UTl3Re2F15 (P21/c) / ML-r²SCAN+U / E_form -2.73 eV/atom